Estimates from a network trained on simulations (not simulated directly):

* Zn(0001)/ZrO2-terminated BaZrO3(001): ML-r2SCAN+rVV10 with HSE06 band edges electron barrier 1.59 eV
* TiAl(101) on BaF2(111) (fluorite structure): ML-r2SCAN+rVV10 with HSE06 band edges electron barrier 2.25 eV
* Pd(111) on Zr-ended CaZrO3(010) (orthorhombic perovskite structure): ML-r2SCAN+rVV10 with HSE06 band edges electron barrier 2.94 eV
* Ni(111)/WO3(001): ML-r2SCAN+rVV10 with HSE06 band edges electron barrier 0.23 eV
* Ir(111)/NaTaO3(001): ML-r2SCAN+rVV10 with HSE06 band edges electron barrier 0.77 eV
* Co(0001)/diamond-structured C(111): ML-r2SCAN+rVV10 with HSE06 band edges electron barrier 3.94 eV
* Ni(111)/LaOBr(001): ML-r2SCAN+rVV10 with HSE06 band edges electron barrier 1.44 eV
* K(110)/Li3PO4(010): ML-r2SCAN+rVV10 with HSE06 band edges electron barrier 2.44 eV